ML-DFT (r2SCAN) gives Sr3RbAsO6 (No. 167) a crystal binding energy relative to isolated atoms of 4.7 eV per atom.
ML-DFT (r2SCAN) gives Pd2Ag2Re5Pu (No. 10) an imaginary part of the interband dielectric function at 2 eV of 28.
ML-DFT (r2SCAN) gives Ga2Ni3Nb (No. 123) an unscreened free-electron (Drude) plasma energy of 5.8 eV.
ML-r2SCAN+U gives MoCeSe2S2I (No. 7) an elastic modulus c12 of 21 GPa.
ML-r2SCAN+rVV10 predicts that Zn2AsBr (I-42d) has a mn* parallel to the (001) plane of 0.14 m0.
ML-DFT (r2SCAN) gives Ga4CoNi (No. 123) a reflection dip wavelength λ_dip of 522 nm.
ML-r2SCAN, against HSE06's band edges predicts that Sb replacing Zr in ZrSi3O8 (No. 71) has a deepest defect level measured from the nearest band edge of 2.2 eV.
ML-DFT (r2SCAN) predicts that CuPtZr2 (No. 38) (remark: probably metallic, and in good metals electrons carry most of the heat) has a minimum lattice thermal conductivity κ_min of 0.68 W/(m·K).
ML-DFT (r2SCAN) predicts that CuPt9Co2 (No. 123) has a ratio of bulk modulus to shear modulus of 2.7.
ML-r2SCAN shifted to the HSE06 gap with spin–orbit coupling predicts that TbYI6 (No. 39) (remark: 4f levels left out) has a predicted blueshift of the absorption onset from the bandgap of 0.58 eV.
ML-r2SCAN+rVV10 shifted to the HSE06 gap gives C16H20Ba2 (No. 14) a photovoltaic efficiency limit of a 0.5 μm film from direct optical transitions of 0 %.
ML-r2SCAN+rVV10 with HSE06 band edges gives O replacing P in Sr5P8 (No. 12) (defect formation energy minimized over growth conditions) (remark: further charges may be stable) a formation energy E_f of the defect with charge 0 for a Fermi level at the top of the valence band of 1.9 eV.